Estimates, from a fitted model

Columns: ML-estimated enthalpy of formation [eV/atom]; ML-estimated linear thermal expansion coefficient [10⁻⁶/K]
K2Au is -0.20, 41.8
Rb2FeH4 is -0.20, 25.9
SbAg3Se3 is -0.18, 17.1
Cs2KGdI6 (space group #225) is -1.7, 32.1
H3Ga is 0.17, 27.1
GeMg2S4 is -1.2, 11.7
Hf3Co2C4 is -0.62, 7.4
NaFe6ReO13 is -1.7, 9.8
HfAg4S4 is -0.64, 13.5
Mg13C2 is 0.00, 19.3
CoAg3O3 (space group #167) is -0.58, 13.1
Ge3Zr is -0.53, 12.3
CoAg2SnB6O13 is -2.1, 8.4
Tb4In2CoS10 is -1.7, 11.7
V5S9 is -1.0, 15.4
Ca4V2O9 is -3.1, 10.9
YH1.33Br0.57 is -1.2, 17.7
Ca3Fe2N4 is -0.8, 12.9
MnCo5Si3 is -0.47, 11.7
SrGePt2 is -0.78, 12.9
Sr3WO5Cl2 is -2.9, 16.0
Ag2Sb (space group #129) is 0.01, 21.6
Y2Ag17 is -0.14, 18.4
NiCe6O13 is -3.5, 10.3